Learned estimates of DFT results (not first-principles results)

At the ML-r2SCAN+rVV10 with HSE06 band edges level, cubic Tl₂PtCl₆ (111) grown on rhombohedral CrGeTe₃ (0001) shows a ΔE_v (Tl₂PtCl₆ relative to CrGeTe₃) of -2.01 eV.